BaLiCsP₂O₇ (space group P2₁/c, no. 14), (302̄) slab
functional: ML-r²SCAN
surface energy: 0.4 J/m²

KTa0.75Sb0.25O3/Sr0.5Ca0.5ZrO3 on LaAlO3(001)
functional: an ML model of a dielectric-dependent hybrid + SOC
remark: this method failed a lab check
hole barrier from the first layer into the second: -0.2 eV